Machine-learning estimates, not calculations

- monoclinic HfO2, interstitial N atom adjacent to N occupying one O site: ML-predicted HSE06 association energy for N_O(0) + N_i(+2) → N_O–N_i(+2) 2.49 eV